Surrogate-model predictions

| crystal | symmetry | system | theory | remark | result |
|---|---|---|---|---|---|
| 2H-WS2 | P63/mmc | N on the S site paired with an extra, interstitial Cu atom | estimated HSE06 | - | E_B (neutral) 2.28 eV |
| θ-Al2O3 | - | nearest-neighbour configuration of substitutional Li on the Al site and an extra H atom between lattice sites | ML-estimated HSE06 | - | reaction energy gain for Li_Al(-1) + H_i(+1) → Li_Al–H_i(0) 1.45 eV |
| SiO2 | P3221 | As_O–V_O complex in the -1 charge state, α-quartz | ML-r2SCAN | - | energy barrier for diffusion (excluding formation) 4.4 eV |
| TiO2 | - | Ta interstitial in charge state +2, rutile | estimated r2SCAN | - | migration barrier 2.03 eV |
| monoclinic HfO2 | P21/c | Y_Hf substitution next to interstitial beryllium | surrogate HSE06 | - | stabilization energy of the pair in Y_Hf(-1) + Be_i(+2) → Y_Hf–Be_i(+1) 0.66 eV |
| C-type Y2O3 | - | complex of one N atom in place of a host O atom and substitutional W on the Y site at nearest-neighbour separation | estimated HSE06 | - | binding energy of the pair in charge state -2 0.55 eV |
| ZrO2 | - | Be in interstitial configuration [+2], tetragonal | estimated r2SCAN | - | rate-limiting migration barrier 1.16 eV |
| bulk hexagonal BN | - | Ga_B-Zr_B complex | surrogate HSE06 | - | binding energy for Ga_B(0) + Zr_B(0) → Ga_B–Zr_B(0) 0.52 eV |
| La2O3 | P-3m1 | migration of interstitial Co, hexagonal, charge +3 | estimated r2SCAN | - | energy barrier for diffusion (excluding formation) 1.4 eV |
| alpha-quartz GeO2 | P3121 | N on O's site next to interstitial Cr | ML-estimated HSE06 | shallow levels aren't counted | energy of the +1/0 transition below the conduction band bottom 1.28 eV |
| Hf0.5Zr0.5O2 in hafnia's polar orthorhombic form, with Hf and Zr in alternate (001) planes | - | Cd in place of one Zr atom paired with Sr substituting for Zr | estimated HSE06 | shallow levels aren't counted | E(+1/0) − E_VBM 0.57 eV |
| zinc-blende GaAs | - | one Ga atom in place of a host As atom paired with the W_Ga substitutional defect at nearest-neighbour distance | ML-predicted HSE06 | - | binding energy for E_F pinned at the valence band's top 1.3 eV |
| AlAs | F-43m | migration of interstitial boron, zinc-blende, charge +3 | estimated HSE06 | - | rate-limiting migration barrier 1.25 eV |
| wurtzite GaN | - | 1NN complex of substitutional As on the N site with the F interstitial | ML-HSE06 | - | pair binding energy for a Fermi level at mid-gap 0.16 eV |
| BAs | F-43m | migration of interstitial Sr, zinc-blende, charge +2 | surrogate r2SCAN | - | migration enthalpy 1.85 eV |
| SrTiO3 | I4/mcm | Ni_int, q = +4, tetragonal | surrogate HSE06 | - | long-range migration barrier 2.21 eV |